Properties predicted by machine learning for real and hypothetical materials (not first-principles results).

[ML-r2SCAN] Ga8NP7 [F-43m], at 300 K: percentage contribution of four-phonon processes to the scattering of heat-carrying phonons = 9.5
[ML-r2SCAN] B3BiMgO7 [Cmme], at 300 K: percentage contribution of four-phonon processes to the scattering of heat-carrying phonons = 7.1
[ML-r2SCAN] wurtzite manganese selenide, at 300 K: percentage contribution of four-phonon processes to the scattering of heat-carrying phonons = 33.5
[ML-r2SCAN] Cu2PbO4 [I41/a], at 300 K: percentage contribution of four-phonon processes to the scattering of heat-carrying phonons = 6.0
[ML-r2SCAN+U] MgO2Zn [R-3m], at 300 K: percentage contribution of four-phonon processes to the scattering of heat-carrying phonons = 10.9
[ML-r2SCAN+U+rVV10] AuCl6V [P2_1/c], at 300 K: percentage contribution of four-phonon processes to the scattering of heat-carrying phonons = 15.1
[ML-r2SCAN+U] AlBiO6Sr3 [R-3c], at 300 K: percentage contribution of four-phonon processes to the scattering of heat-carrying phonons = 7.4
[ML-r2SCAN] HfN4Sr4 [P-1], at 300 K: percentage contribution of four-phonon processes to the scattering of heat-carrying phonons = 6.6
[ML-r2SCAN] Ag2BeF4 [Pnma], at 300 K: percentage contribution of four-phonon processes to the scattering of heat-carrying phonons = 26.1
[ML-r2SCAN] Ba4Sr5Be2P2O16 [P-1], at 300 K: percentage contribution of four-phonon processes to the scattering of heat-carrying phonons = 16.6
[ML-r2SCAN+U+rVV10] FeI3 (iron(III) iodide) [R-3], at 300 K: percentage contribution of four-phonon processes to the scattering of heat-carrying phonons = 9.2
[ML-r2SCAN+rVV10] CsSnSe3 [P-1], at 300 K: percentage contribution of four-phonon processes to the scattering of heat-carrying phonons = 14.7
[ML-r2SCAN] Ge2O10Sr2TiZr [P-1], at 300 K: percentage contribution of four-phonon processes to the scattering of heat-carrying phonons = 10.5
[ML-r2SCAN] Hf3O10Sr4 [Pm], at 300 K: percentage contribution of four-phonon processes to the scattering of heat-carrying phonons = 15.9
[ML-r2SCAN+U] LaGaW2O8 [P-1], at 300 K: percentage contribution of four-phonon processes to the scattering of heat-carrying phonons = 10.4
[ML-r2SCAN+rVV10] Ca2CdSb2 [Cmc2_1], at 300 K: percentage contribution of four-phonon processes to the scattering of heat-carrying phonons = 11.5